Machine-learning estimates, not calculations

When the Pd(110)/GeS(100) interface is calculated with surrogate r2SCAN+rVV10 (remark: this method failed a lab check: work of separation), the interface separation energy is 2.37 J m-2.
We ran surrogate r2SCAN+rVV10 on R-3 MgPdF6(01-12) on P21/c Bi2O3(010) and found that its interface separation energy is 0.47 J m-2.
We ran surrogate r2SCAN+rVV10 on Pm-3m ZrIr3(100) on Pnma CaTiO3(010) (remark: this method failed a lab check: work of separation) and found that its interface separation energy is 2.93 J m-2.
When the cubic GeTe(100)/SrCuAs(10-10) interface is calculated with surrogate r2SCAN+rVV10, the interface separation energy is 0.98 J m-2.
We ran surrogate r2SCAN+rVV10 on Pm-3n Nb3Au(111) on P63mc ZnS(10-10) [4H polytype] (remark: this method failed a lab check: work of separation) and found that its interface separation energy is 2.24 J m-2.
When the YGe3(010)/AcH2(110) interface is calculated with surrogate r2SCAN+rVV10, the interface separation energy is 1.73 J m-2.
We ran surrogate r2SCAN+rVV10 on the ScRh3(110)/Cu(100) interface and found that its interface separation energy is 3.46 J m-2.
We ran surrogate r2SCAN+rVV10 on Pm-3m LaPd3(111) on I-42m Cu2ZnSiTe4(103) (remark: this method failed a lab check: work of separation) and found that its interface separation energy is 1.78 J m-2.
When the TiSi2(010) [Cmcm]/Pt2Si(101) interface is calculated with surrogate r2SCAN+rVV10, the interface separation energy is 3.46 J m-2.
When P42/mnm TaO2(110) on P63/mmc Ru2B3(10-12) is calculated with surrogate r2SCAN+rVV10, the interface separation energy is 2.53 J m-2.
When the SrNb4O6(001)/VB2(10-12) interface is calculated with surrogate r2SCAN+rVV10, the interface separation energy is 2.77 J m-2.
We ran surrogate r2SCAN+rVV10 on the Sr(0001)/Hf(0001) interface and found that its interface separation energy is 1.83 J m-2.